Properties predicted by machine learning for known or invented materials (not simulated directly)

According to ML-r2SCAN+rVV10, LuLa2B3N6 [No. 2] has a compression modulus of 145 GPa.